Surrogate-model predictions

## monoclinic hafnium(IV) oxide [No. 14], Se-Ni pair (Se_O–Ni_i)
ML-HSE06 results
binding energy (positive if they attract) (Se_O(+2) + Ni_i(+2) → Se_O–Ni_i(+4)): -0.34 eV

## alpha-aluminum(III) oxide, F-In pair (F_O–In_Al)
ML-predicted HSE06 results
remark: shallow levels aren't counted
transition level above valence band (+1/-1): 6.59 eV